All results below come from a machine-learned surrogate that estimates what the named method would give; none is a calculation or measurement. Some random noise has been added.

We report the estimated r2SCAN segregation energy (final minus initial energy as the dopant leaves the semiconductor interior for the best interface site) for the B_Si substitutional defect sitting between the Nb3Rh film and the Si(110) surface (remark: an idealized interface) as -0.83 eV.
Based on estimated r2SCAN, the energy of segregation (dopant at the optimal interface site minus dopant in the semiconductor) for interstitial C located at the SiGe(110)/Lu boundary (remark: an idealized interface) is estimated at -2.38 eV.
Going by estimated r2SCAN, the bulk-to-interface segregation energy for Se at a site normally held by Si at the SiGe(110) face beneath a layer of PdCu3 (relaxed from COD 5910109) (remark: an idealized interface) should be -2.18 eV.
System: interstitial O at the interface between TaRh3 (relaxed from COD 1537859) and Si(110) (remark: an idealized interface); functional: estimated r2SCAN; segregation energy (minimum dopant energy over interface sites minus its energy within the semiconductor): -0.1 eV.
